Estimates, from a fitted model

Each compound, then its ML-estimated band gap E_g [electron-volts]
B0.05Ce0.95PO4 = 4.3
Mg0.08Fe0.92O = 1.6
GaSeCl = 3.2
MgSb2Se4 (space group C2/m, No. 12) = 1.0
Ba0.8Eu0.2Cd4Te5 = 1.5
Cs3Cu20S13 = 1.3
Cd4P2F3 = 1.8
ZrRbKSe3 = 1.9